Machine-learning estimates, not calculations

Im-3m Ir3Ge7(110) on F-43m YNiSb(110) by surrogate r2SCAN+rVV10 (remark: this method failed a lab check: work of separation) -> work of separation 2.3 J/m²
Pnma strontium zirconate (101)/Fm-3m rubidium hydride (100) interface by surrogate r2SCAN+rVV10 -> work of separation 1.58 J/m²
Pm-3m MgAg(100) on F-43m GaP(100) by surrogate r2SCAN+rVV10 (remark: this method failed a lab check: work of separation) -> work of separation 1.85 J/m²
P63/mmc Ta2AlC(0001)/P63/mmc magnesium(10-11) interface by surrogate r2SCAN+rVV10 -> work of separation 3.11 J/m²
Pmmn Cu3Sn(021)/I4/mmm VNi3(101) interface by surrogate r2SCAN+rVV10 -> work of separation 3.84 J/m²
Fm-3m actinium(111)/P63/mmc scandium monotelluride (10-10) interface by surrogate r2SCAN+rVV10 -> work of separation 1.06 J/m²
Pd(001) on LiTaO3(10−10) (lithium niobate structure) by surrogate r2SCAN+rVV10 (remark: this method failed a lab check: a work of adhesion's change between two substrates) -> work of separation 1.15 J/m²
titanium aluminide (101)–strontium orthotitanate (001) interface by surrogate r2SCAN+rVV10 (remark: this method failed a lab check: a work of adhesion's change between two substrates) -> work of separation 1.26 J/m²
P3121 tellurium(10-10)/P21/m hafnium trisulfide (001) interface by surrogate r2SCAN+rVV10 -> work of separation 0.26 J/m²
titanium(0001)–tin monoxide (001) interface by surrogate r2SCAN+rVV10 (remark: this method failed a lab check: a work of adhesion's change between two substrates) -> work of separation 1.49 J/m²
Pnma neodymium scandate (100)/Fm-3m sodium selenide (110) interface by surrogate r2SCAN+rVV10 -> work of separation 0.84 J/m²
Cmc21 Ge2ON2(110)/Pnma dicalcium silicate (010) interface by surrogate r2SCAN+rVV10 -> work of separation 2.28 J/m²
Pm-3n trimolybdenum silicide (100)/Fd-3m MgCu2(100) interface by surrogate r2SCAN+rVV10 -> work of separation 3.8 J/m²
Fd-3m LuRh2(100)/P42/n Nb3Si(100) interface by surrogate r2SCAN+rVV10 -> work of separation 4.58 J/m²
P4/mmm MnAl(001) on Fm-3m TaN(100) by surrogate r2SCAN+rVV10 -> work of separation 3.11 J/m²
Fm-3m calcium(100)/Pnma cobalt monoboride (110) interface by surrogate r2SCAN+rVV10 -> work of separation 3.13 J/m²
I4/mmm tungsten disilicide (101)/Pm-3m Ti3AlC(110) interface by surrogate r2SCAN+rVV10 -> work of separation 5.08 J/m²
Fm-3m ThGe(100)/P4/mmm PdHg(101) interface by surrogate r2SCAN+rVV10 -> work of separation 2.02 J/m²
Fm-3m germanium telluride (111)/P63mc cadmium selenide (0001)A interface by surrogate r2SCAN+rVV10 -> work of separation 0.51 J/m²
I4/mmm Ca4As2O(001)/F-43m ScPtSb(110) interface by surrogate r2SCAN+rVV10 -> work of separation 1 J/m²
P-6m2 LiPd(0001)/R-3c aluminum fluoride (10-11) interface by surrogate r2SCAN+rVV10 (remark: this method failed a lab check: work of separation) -> work of separation 1.95 J/m²
Fd-3m Pd13Te3(111)/Pm-3m AuZn(110) interface by surrogate r2SCAN+rVV10 -> work of separation 2.97 J/m²
Fm-3m PbSe(110) on Pm-3m Rb3AuO(110) by surrogate r2SCAN+rVV10 -> work of separation 0.8 J/m²
Pnma Cr3C(011)/P-3m1 titanium diselenide (0001) interface by surrogate r2SCAN+rVV10 -> work of separation 2.16 J/m²